Estimated by a model fitted to DFT

{"compound": "α-Al2O3", "system": "C at a site normally held by O and Fe on the Al sublattice on neighbouring sites", "method": "ML-predicted HSE06", "complex binding energy, C_O(+4) + Fe_Al(+1) → C_O–Fe_Al(+5) [eV]": 1.41}